ordered In5Bi2Te0.5S0.5 (space group Fmm2)
functional: ML-HSE06 hybrid DFT
predicted energy gap: 0.00 eV

F19O5Zn6 (space group P1)
functional: ML-r2SCAN+U+rVV10
predicted energy gap: 0.30 eV

amorphous 33.3Y2O3-60SiO2-6.7SrO (mol%)
functional: ML-r2SCAN meta-GGA
remark: a learned potential made the glass
per-atom formation energy: -3.41 eV/atom

CrN(100) deposited on Ru4Si3(001)
functional: ML-r2SCAN+rVV10
remark: this method failed a lab check
work of separation: 2.44 J/m^2

As7PS24Sb24 (space group P3)
functional: ML-r2SCAN meta-GGA
r2SCAN high-frequency relative permittivity: 11.2

Al (space group Fm-3m), dilute In solute
functional: ML-r2SCAN meta-GGA
solution energy relative to the elemental solute: 0.82 eV

Ca4In6Li3Pd6Sc3 (space group Fm-3m)
functional: ML-r2SCAN meta-GGA
predicted energy gap: 0.00 eV

ordered Mg0.25Zn0.25Cd0.25Hg0.25S (space group P3m1)
functional: ML-r2SCAN meta-GGA
remark: without LO-TO splitting
highest-frequency Γ mode without LO–TO splitting: 359 1/cm

amorphous As4S58Te34Se4
functional: ML-r2SCAN+rVV10
remark: a learned potential made the glass
dens.: 3.79 g/cm^3

Ta2C(01−11)/CuPd(110) interface
functional: ML-r2SCAN+rVV10
remark: this method failed a lab check
work of separation: 3.81 J/m^2

CdZnTe2(001)–Ta2AlC interface
functional: ML-r2SCAN meta-GGA
interface energy per unit area: 0.75 J/m^2

K6BaBr8 (space group Fm-3m)
functional: ML-r2SCAN+rVV10
electron effective mass: 0.42 m0

LaO9Sb3 (space group C2/m)
functional: ML-HSE06 hybrid DFT
high-frequency dielectric constant: 3.70

Ag3As2FrK2 (space group R-3m)
functional: ML-r2SCAN+rVV10
hole effective mass mh*: 0.73 m0

BaLa2O4 (space group Fd-3m), La-site Gd, under the most favorable growth conditions for the defect
functional: ML-r2SCAN with HSE06 band edges
remark: further charges may be stable
ΔHf (EF = E_VBM + Eg/2): -0.06 eV

amorphous SiO2/HfO2 gate stack with 75% Ca–25% Ti oxide dipole layer
functional: ML-r2SCAN meta-GGA
remark: a learned potential made the glass; this method failed a lab check; the HfO2 is largely crystalline
threshold voltage shift: -0.660 V